Fm-3m YSe (100)/F-43m InAs (110) stack by ML-r2SCAN+rVV10 (remark: this method failed a lab check) → work of separation 1.0 J/m²
R-3m PtTe (0001)/Pnma GeS (100) stack by ML-r2SCAN+rVV10 (remark: this method failed a lab check) → work of separation 0.4 J/m²